Estimated by a model fitted to DFT

## tetragonal Ba4Sb2O(001) grown on cubic RbCl(100)
ML-r2SCAN+rVV10 results
work of separation: 0.25 J/m²

## tetragonal Hf2Ge(101) grown on rhombohedral NaTlO2(10-14)
ML-r2SCAN+rVV10 results
remark: this method failed a lab check: work of separation
work of separation: 3.62 J/m²

## cubic RbAu(110) grown on orthorhombic CaZrO3(100)
ML-r2SCAN+rVV10 results
work of separation: 0.92 J/m²

## chalcopyrite AgGaTe2(110) grown on rhombohedral Sr2NI(10-14)
ML-r2SCAN+rVV10 results
work of separation: 0.67 J/m²

## F-43m NbFeSb(110) on Fm-3m BaF2(110)
ML-r2SCAN+rVV10 results
work of separation: 0.97 J/m²

## P63/mmc ZrNi3(0001) on Pm-3m ScPt(111)
ML-r2SCAN+rVV10 results
work of separation: 3.37 J/m²

## fcc Pd(100) grown on orthorhombic PtSi(101)
ML-r2SCAN+rVV10 results
work of separation: 3.65 J/m²

## Pnnm FeAs2(101) on R-3m CuAlO2(01-12)
ML-r2SCAN+rVV10 results
work of separation: 0.88 J/m²